These calculated values have been blurred a little, so none is exact

With approximate HSE06, we obtain for F migration by the vacancy mechanism in ZrO2 (P42/nmc) (tetragonal, on O's site, paired with a vacancy of O, charge +3) (remark: The guest and the vacancy have formal charges of one sign, so they may repel, and be kept together only by the definition) an energy barrier for migration within the (0 0 1) plane of 0.27 eV.
With approximate HSE06, we obtain for C on N's site next to Hf on Al's site in wurtzite AlN (P63mc) a binding energy E_b for (C_{N}-Hf_{Al})^••• formed from C_{N}^• + Hf_{Al}^• + h⁺ (isolated defects minus complex) of 0.04 eV.
Calculations on an indium–fluorine defect pair (In_{Ga}–F_{N}) in hexagonal gallium(III) nitride with approximate HSE06 yield a binding energy E_b for (F_{N}-In_{Ga})^× formed from F_{N}^× + In_{Ga}^× (isolated defects minus complex) of 0.46 eV.
Calculations on Ge_{i} diffusion in corundum aluminium oxide (R-3c) (charge state +4) with approximate r2SCAN yield a migration barrier for 3D percolation of 3.12 eV.
With approximate HSE06, we obtain for a vacancy–oxygen defect pair (V_{S}–O_{S}) in 2H-tungsten disulphide (P6_3/mmc) a binding energy E_b for E_F at the CBM (isolated defects minus complex) of -0.54 eV.
Calculations on Si on C's site next to interstitial H in C (Fd-3m) with approximate HSE06 (remark: Si_C–H_i(0) is lower with its parts further apart) yield a (0/1-) defect level above the top of the valence band of 3.6 eV.
Calculations on a vacancy–zirconium defect pair (V_{O}–Zr_{La}) in hexagonal lanthanum(III) oxide with approximate HSE06 yield a (2+/1+) defect level above the top of the valence band of 4.3 eV.
With approximate HSE06, we obtain for a vacancy–silicon defect pair (V_{Hf}–Si_{Hf}) in ordered Hf0.5Zr0.5O2 (Pc) (an ordered alloy) (remark: the host may rearrange around Si_Hf–v_Hf(0); v_Hf(0) can rearrange into a lower defect; the host may rearrange around v_Hf(0); v_Hf can rearrange into a lower defect) a binding energy E_b for neutral defects (isolated defects minus complex) of 1.42 eV.
Calculations on a vacancy–lanthanum defect pair (V_{O}–La_{Hf}) in hafnium dioxide (HfO2) (Pca2_1) with approximate HSE06 yield a (2+/1+) defect level above the top of the valence band of 0.82 eV.
Calculations on F on S's site next to Ti on Mo's site in 2H-MoS2 (P63/mmc) with approximate HSE06 yield a binding energy E_b for (F_{S}-Ti_{Mo})′ formed from F_{S}^× + Ti_{Mo}′ (isolated defects minus complex) of 1.5 eV.
Calculations on V_{Ni}-mediated Cr_{Ni} diffusion in fcc nickel (Fm-3m) with approximate r2SCAN yield a migration barrier for 3D percolation of 0.78 eV.
With approximate HSE06, we obtain for a carbon–aluminum defect pair (C_{Si}–Al_{Si}) in zinc-blende silicon carbide a (0/1-) defect level below the bottom of the conduction band of 1.44 eV.